Estimates for ideal, clean interfaces

crystal; functional; remark; work of separation [J/m²]
rutile-type SiO₂ (100)–Ta (110) interface; ML-predicted r2SCAN+rVV10; this method failed a lab check: a work of adhesion's change between two substrates; 1.37
Pm-3m Ti3AlC(100) on I4/mmm In(101); ML-predicted r2SCAN+rVV10; -; 2.21
monoclinic HfSe₃ (101̄) grown on tetragonal HfO₂ (100); ML-predicted r2SCAN+rVV10; -; 0.87
tetragonal CdSiAs₂ (110) grown on tetragonal AgAlS₂ (110); ML-predicted r2SCAN+rVV10; -; 0.71